According to ML-r2SCAN+rVV10, the neutral hafnium vacancy in HfSb₃ (R-3m) (hafnium-rich environment) has an E_f of 2.30 eV.

According to ML-r2SCAN+U, the neutral mercury vacancy in Al₄HgO₇ (C2/c) (mercury-rich environment) has an E_f of 4.33 eV.

According to ML-r2SCAN meta-GGA, the neutral chromium vacancy in Cr₅Ge (R32) (chromium-rich environment) has an E_f of 1.03 eV.

According to ML-r2SCAN+rVV10, the neutral bromine vacancy in RhLiK₂Br₆ (P-3m1) (bromine-rich environment) has an E_f of 1.98 eV.

At the ML-r2SCAN meta-GGA level, the neutral copper vacancy in CdCuSe₂ (I-42d) (copper-rich environment) shows an E_f of 1.61 eV.

According to ML-r2SCAN+U, a neutral Mg vacancy in MgFe2O4 (Fd-3m) (Mg-rich) has an E_f of 8.08 eV.

According to ML-r2SCAN meta-GGA, the neutral nickel vacancy in Ru₂Ni₄W₂V (Immm) (nickel-rich environment) has an E_f of 2.29 eV.

At the ML-r2SCAN meta-GGA level, the neutral oxygen vacancy in GaNaOSe (Pmc2₁) (oxygen-rich environment) shows an E_f of 4.18 eV.

At the ML-r2SCAN meta-GGA level, the neutral nitrogen vacancy in Zr₆Hf₆Be₂CaLi₁₈N₂₄ (P-3m1) (nitrogen-rich environment) shows an E_f of 3.95 eV.

According to ML-r2SCAN meta-GGA, the neutral uranium vacancy in Pt₃Ni₁₂ULa₃ (Imm2) (uranium-rich environment) has an E_f of 2.86 eV.

At the ML-r2SCAN meta-GGA level, the neutral potassium vacancy in Nb₅K₂O₉ (P4/mmm) (potassium-rich environment) shows an E_f of 1.62 eV.

At the ML-r2SCAN+rVV10 level, a neutral Te vacancy in Li16Cd3Te8 (I4/mmm) (Te-rich) shows an E_f of 3.68 eV.

According to ML-r2SCAN meta-GGA, a neutral Sr vacancy in Sr3TaO5 (P63/m) (Sr-rich) has an E_f of 1.40 eV.

At the ML-r2SCAN meta-GGA level, the neutral nickel vacancy in AlNiCu₂ (P4/mmm) (nickel-rich environment) shows an E_f of 1.27 eV.

At the ML-r2SCAN meta-GGA level, the neutral platinum vacancy in Sc₆Te₅Pt₉Se₁₅ (P6/mmm) (platinum-rich environment) shows an E_f of 0.71 eV.

At the ML-r2SCAN meta-GGA level, the neutral oxygen vacancy in Ta₄Ir₄Sr₄Ba₃KO₂₄ (P-42m) (oxygen-rich environment) shows an E_f of 4.35 eV.